{"formula": "Mg2Cu2As", "sg": "C2/m", "xc": "ML-r2SCAN+rVV10", "product of resistivity and electron mean free path along the least favourable axis [×10⁻¹⁶ Ω m²]": 31.5}
{"formula": "monoclinic Ca₄InSi₄", "sg": "C2/c", "xc": "ML-r2SCAN", "product of resistivity and electron mean free path along the least favourable axis [×10⁻¹⁶ Ω m²]": 107}